At the ML-r2SCAN+rVV10 level, AsS2 in bilayer form (remark: this method failed a lab check) shows a work of separation of 0.286 J m⁻².

At the ML-r2SCAN+rVV10 level, melt-quenched amorphous Si–C (30 at.% Si and 70 at.% C, 2.180 g/cc) (remark: a learned potential made the glass) shows a ΔEf of 0.55 eV per atom.

According to ML-DFT-r2SCAN, Al44MgThSi14 in P4 has a predicted band gap of 0.00 eV.

At the ML-DFT-r2SCAN level, Al5Si2Ag2BO14 (001) in I-42m (from the bulk band edges) shows an ionisation energy of 5.79 eV.

At the ML-r2SCAN+rVV10 level, melt-quenched amorphous Ge26S45Si29 (remark: a learned potential made the glass) shows a ΔEf of -0.28 eV per atom.

According to ML-DFT-r2SCAN, Au2Ag7 (10-10) in P-62m has an electron work function of 4.41 eV.

According to ML-DFT-r2SCAN, the (112) surface of Ca2Pd4GaSi3 in P-4m2 has an electron work function of 3.92 eV.

At the ML-DFT-r2SCAN level, Hf12PN15 (02-21) in R3 shows an ionisation energy of 4.47 eV.

According to ML-DFT-HSE06, C32H26F10N2O4 in P-1 has a predicted band gap of 3.57 eV.

At the ML-DFT-r2SCAN level, PtY2Te2 in P-3m1 shows a bulk resistivity at room temperature of 85 micro-ohm cm.

According to ML-DFT-HSE06, Fe_Mg in BeMgS2 in I-42d (remark: further charges may be stable) has a charge-state transition level (1+/0) referenced to the VBM of 0.94 eV.

According to ML-DFT-PBEsol, Zr5N2 in C2/c has a B0 of 159 GPa.

According to ML-r2SCAN with HSE06 band edges, Ir2P on ZnO(000-1) (remark: this method failed a lab check) has an Ec − EF at the interface of 0.26 eV.

According to ML-r2SCAN with HSE06's shift, melt-quenched amorphous Ti0.73Nb0.27OxNy (N/(N+O) = 0.47) (remark: a learned potential made the glass; this method failed a lab check) has a predicted Eg (Tauc) of 2.91 eV.

At the ML-DFT-r2SCAN level, Pd2ZnSi2 in I4/mmm shows a bulk resistivity at room temperature of 19.0 micro-ohm cm.

According to ML-r2SCAN+rVV10, praseodymium(III) oxide (0001) (P-3m1) grown on calcium orthostannate (010) (Pbam) (remark: this method failed a lab check) has a work of separation of 1.68 J m⁻².